Machine-learning estimates, not calculations

{"formula": "alpha-quartz SiO2", "sg": "P3221", "case": "Sb at a site normally held by Si immediately neighbouring the Al-on-Si substitution", "xc": "estimated HSE06", "binding energy (positive if they attract) (Fermi level at mid-gap) [eV]": 1.14}
{"formula": "HfZrO4", "sg": "Pc", "case": "nearest-neighbor pair of substitutional Ti on the Hf sublattice and Cu on the Hf site, an ordered alloy", "xc": "ML-HSE06", "energy lowering upon pairing, Cu_Hf(-1) + Ti_Hf(0) → Cu_Hf–Ti_Hf(-1) [eV]": 0.39}
{"formula": "monoclinic ZrO2", "case": "N atom occupying an O site next to an O atom at an interstitial site", "xc": "ML-predicted HSE06", "remark": "shallow levels aren't counted", "E(+3/+2) − E_VBM [eV]": 1.77}
{"formula": "m-HfO2", "case": "complex of interstitial F and one Na atom in an interstitial position at nearest-neighbour separation", "xc": "ML-HSE06", "binding energy (positive if they attract) (Fermi level at the host's own trapped hole's level) [eV]": 0.04}
{"formula": "4H-SiC", "sg": "P63mc", "case": "complex formed by the vanadium interstitial and a F atom occupying a C lattice site", "xc": "estimated HSE06", "remark": "shallow levels aren't counted", "E_c − ε(1+/0) [eV]": 1.2}
{"formula": "zinc-blende InP", "case": "mobile interstitial He carrying total charge 0", "xc": "surrogate r2SCAN", "hopping barrier for long-range diffusion [eV]": 0.87}
{"formula": "hexagonal La2O3", "case": "complex of a single Ni interstitial and one K atom in an interstitial position at nearest-neighbour separation", "xc": "ML-HSE06", "complex binding energy, K_i(+1) + Ni_i(+3) → K_i–Ni_i(+4) [eV]": -0.31}
{"formula": "wurtzite GaN", "case": "complex of Si substituting for N and In on the Ga sublattice at nearest-neighbour separation", "xc": "ML-predicted HSE06", "E_B (neutral) [eV]": 0.07}